ML estimates (not first-principles results).

With ML-r²SCAN, we obtain for RaF2 [Pa-3] a mean sound velocity vm of 2.1 km/s.